# Properties predicted by machine learning for possibly hypothetical materials (not first-principles results)

| compound | space group | case | functional | result |
|---|---|---|---|---|
| CsRbCdGe | P21/m | - | ML-r2SCAN shifted to the HSE06 gap | coefficient of direct absorption for 589 nm light 38.3 per μm |
| Rb2Bi4PdSe3O18 | R-3m, no. 166 | - | ML-r2SCAN meta-GGA | energy offset between the first and second valence bands 0.043 eV |
| CaTaNbO6 | Pbcn, no. 60 | neutral V_O center | ML-HSE06 hybrid DFT | change in total supercell magnetisation on introducing a vacancy 0.005 μ_B |
| Mg11Sc14NbZn2 | Cm, no. 8 | - | ML-r2SCAN meta-GGA | σ_abs/V for a small spherical nanoparticle in water at λ = 700–1350 nm 5.30 μm²/μm³ |
| wurtzite-stannite Li2CdGeS4 | - | - | ML-r2SCAN meta-GGA | optical refractive index 2.13 |
| AgZnPSe4 | Pna2_1, no. 33 | - | ML-r2SCAN meta-GGA | average LO phonon energy 22.8 meV |
| CaRh4Se | F-43m, no. 216 | - | ML-r2SCAN meta-GGA | R(633 nm) 69.8 % |
| Tl2ThBr4Cl2 | C2/m, no. 12 | - | ML-r2SCAN+rVV10 | energy offset of the second conduction band from the first 0.20 eV |
| Zr3Os4Zn | Im-3m | - | ML-r2SCAN meta-GGA | interband contribution to ε2 at 0.5 eV 37.2 |
| WC-type MoP (10-11)/tetragonal TaO2 (100) junction | - | - | ML-r2SCAN+rVV10 | work function difference (film minus the substrate) -0.15 eV |
| C3H9NOSi | P2_1/c, no. 14 | - | ML-r2SCAN meta-GGA | wavenumber of the most intense infrared band 1181 1/cm |
| In3O3(AsO4) | R3m, no. 160 | - | ML-r2SCAN+U | band-gap shift per unit pressure 44 meV/GPa |